Compound; Symmetry; Method; Largest site-resolved magnetic moment [μ_B]
ScCo3Cu2; P4/mmm; ML-r2SCAN+rVV10; 1.82
Zn2Ni4Ag3Sb9O18; P21; ML-r2SCAN+U; 1.63
Mg₃InV₁₆O₃₆; No. 1; ML-DFT-HSE06; 1.18
lithium ruthenate (Li₂RuO₃); No. 12; ML-DFT-r2SCAN; 1.00